At the ML-PBEsol with spin–orbit coupling level, YZr6TiC2N4 (I41/amd) shows a room-temperature resistivity of 32.6 uOhm cm.
At the ML-r²SCAN level, ZnIrSc (Pnma) shows a room-temperature resistivity of 28.0 uOhm cm.